Estimates, from a fitted model

Columns: ML-estimated highest zone-centre phonon frequency [wavenumbers]; ML-estimated bulk modulus [GPa]; ML-estimated energy of formation [eV/atom]; ML-estimated thermal conductivity λ [W/(m K)]; ML-estimated mean atomic volume [Å³]
AlBrO is 847 36.7 -2.5 5.6 18.42
NaAlN4H8 is 3460 25.3 -0.49 2.3 9.58
AuPd5Sn is 213 169 -0.34 44 15.79
Yb3AlGe is 235 47.3 -0.57 1.2 26.5
Sr2Fe0.1Ni0.9TeO6 is 756 143 -2.3 2.9 12.34
Ho0.9Y0.1PO4 is 1062 151 -3.4 6.5 11.95
Pd3TeS3Cl is 413 52 -0.39 2.4 20.8
Al3SbP2 [F-43m, cubic] is 428 79 -0.59 21 23.0
LiSr2PO6 [P2_1/c, monoclinic] is 1027 94 -2.9 1.8 12.21
MoSr3O6 is 780 112 -2.9 1.9 14.56
SnGaTe is 253 31.8 -0.37 6.3 30.6
nickel mononitride (NiN) is 557 200 0.13 42 8.90
In0.32Ga0.68N is 700 168 -0.49 32 12.63
InH3Cl2O8 is 2366 20.9 -0.58 1.3 12.47
NaB0.99Er0.01H4 is 2356 18.6 -0.32 4.2 9.77
FeMg2F6 is 551 99 -3.4 4.1 11.36
Eu4RhO6 [R-3c] is 473 134 -2.9 2.4 14.37
TaLiGe3S9 is 501 23.3 -0.69 1.4 23.2
La5RbC2I10 is 429 20.9 -1.5 0.60 38.3
CuNdS2I [P2_1/m, monoclinic] is 350 46.3 -1.4 0.80 24.4
CuHg2SeO6 is 914 55 -0.74 1.7 14.44
HoCO3 is 1508 119 -2.8 2.7 11.57
MgO12Si5Sr is 1144 117 -3.2 2.3 12.15
La0.75Bi0.25O0.96 is 481 84 -3.2 3.7 20.5
YCr0.9Te0.1O4 [I4_1/amd, tetragonal] is 870 139 -2.8 4.7 13.23
Te3H9BAsF3 is 2661 12.0 -0.71 1.1 15.52
Ga3NaRb2H12 is 1876 11.0 -0.20 1.8 15.76
SmBa2SbS6 is 374 52 -1.7 0.71 26.5
LaAu0.2775Ag0.8325As2 is 196 82 -0.9 6.7 22.5
SmRh4Sb12 is 225 97 -0.46 3.1 23.6
La2MnNiO6Pb0.04Ca0.06 is 661 155 -2.8 2.9 11.69
In0.2Te0.85Sn0.4S0.15Pb0.4 is 133 35.2 -0.37 0.54 31.5